Calculated results with some random noise added

At the approximate hybrid DFT (HSE06) level, the (N$_{i}$ + Si$_{Hf}$) complex in monoclinic HfO$_2$ (P2$_1$/c, No. 14) shows a trap level E$_t$ − E$_v$ (5+/3+) of 0.53 eV. According to approximate hybrid DFT (HSE06), the (C$_{S}$ + C$_{S}$) complex in 2H-WS$_2$ has a trap level E$_t$ − E$_v$ (−/2−) of 1.07 eV. According to approximate hybrid DFT (HSE06), the (V$_{Sn}$ + Nb$_{Sn}$) complex in cassiterite (SnO$_2$) (remark: Nb_Sn–v_Sn(+1) can rearrange into a lower defect; the host may rearrange around Nb_Sn–v_Sn(+1); the host may rearrange around Nb_Sn–v_Sn(0); Nb_Sn–v_Sn can rearrange into a lower defect) has a trap level E$_t$ − E$_v$ (+/0) of 1.17 eV. At the approximate hybrid DFT (HSE06) level, the (Zn$_{In}$ + P$_{In}$) complex in ZB InP shows a trap level E$_t$ − E$_v$ (0/−) of 1.98 eV. At the approximate hybrid DFT (HSE06) level, the (N$_{O}$ + N$_{O}$) complex in HfSiO$_4$ (I4$_1$/amd, No. 141) shows a trap level E$_t$ − E$_v$ (2+/+) of 2.52 eV. At the approximate hybrid DFT (HSE06) level, the (As$_{Ge}$ + As$_{Ge}$) complex in diamond-cubic Ge shows a trap level E$_t$ − E$_v$ (2+/+) of 0.22 eV. At the approximate hybrid DFT (HSE06) level, C on Ga's site next to F on N's site in wurtzite GaN (P63mc) shows a trap level E$_t$ − E$_v$ (2+/0) of 2.89 eV. At the approximate hybrid DFT (HSE06) level, the (O$_{S}$ + N$_{S}$) complex in 2H-MoS$_2$ (P6$_3$/mmc, No. 194) (remark: N_S–O_S(0) has its parts in two layers) shows a trap level E$_t$ − E$_v$ (0/−) of 0 eV.